A fitted model's guesses for possibly hypothetical materials (not calculations)

We ran ML-r²SCAN+rVV10 on 1L MoSe<sub>2</sub> contacted by IrTe<sub>2</sub> and found that its unrelaxed work of separation W<sub>sep</sub> is 0.3 J m⁻². We ran ML-r²SCAN+rVV10 on 1L Sb<sub>2</sub>Te<sub>3</sub> contacted by Mg(10-10) and found that its unrelaxed work of separation W<sub>sep</sub> is 0.8 J m⁻². When monolayer MoSe2 on Zn(10-10) is calculated with ML-r²SCAN+rVV10, the unrelaxed work of separation W<sub>sep</sub> is 0.4 J m⁻². When monolayer h-BN on Pt(110) is calculated with ML-r²SCAN+rVV10, the unrelaxed work of separation W<sub>sep</sub> is 0.7 J m⁻². We ran ML-r²SCAN+rVV10 on monolayer SnS on Nb2CS2 and found that its unrelaxed work of separation W<sub>sep</sub> is 0.4 J m⁻². When 1L PbI<sub>2</sub> contacted by VS<sub>2</sub> is calculated with ML-r²SCAN+rVV10, the unrelaxed work of separation W<sub>sep</sub> is 0.2 J m⁻². When 1L SnO contacted by Sc(10-10) is calculated with ML-r²SCAN+rVV10, the unrelaxed work of separation W<sub>sep</sub> is 2.3 J m⁻². When 1L PtTe<sub>2</sub> contacted by Ni(100) is calculated with ML-r²SCAN+rVV10, the unrelaxed work of separation W<sub>sep</sub> is 1.9 J m⁻². We ran ML-r²SCAN+rVV10 on monolayer h-BN on Y(0001) and found that its unrelaxed work of separation W<sub>sep</sub> is 1.1 J m⁻². When 1L PbI<sub>2</sub> contacted by Cu(100) is calculated with ML-r²SCAN+rVV10, the unrelaxed work of separation W<sub>sep</sub> is 0.5 J m⁻². We ran ML-r²SCAN+rVV10 on 1L Sb<sub>2</sub>Te<sub>3</sub> contacted by TiN(110) and found that its unrelaxed work of separation W<sub>sep</sub> is 1.6 J m⁻². When monolayer BiOCl on TaSe2 is calculated with ML-r²SCAN+rVV10, the unrelaxed work of separation W<sub>sep</sub> is 0.2 J m⁻². We ran ML-r²SCAN+rVV10 on 1L h-BN contacted by Ag(100) and found that its unrelaxed work of separation W<sub>sep</sub> is 0.4 J m⁻². When 1L WSi<sub>2</sub>N<sub>4</sub> contacted by Ni(111) is calculated with ML-r²SCAN+rVV10, the unrelaxed work of separation W<sub>sep</sub> is 0.5 J m⁻². We ran ML-r²SCAN+rVV10 on monolayer PtS2 on Ir(111) and found that its unrelaxed work of separation W<sub>sep</sub> is 1.8 J m⁻². When 1L SnO contacted by Ti<sub>3</sub>C<sub>2</sub>Cl<sub>2</sub> is calculated with ML-r²SCAN+rVV10, the unrelaxed work of separation W<sub>sep</sub> is 0.2 J m⁻².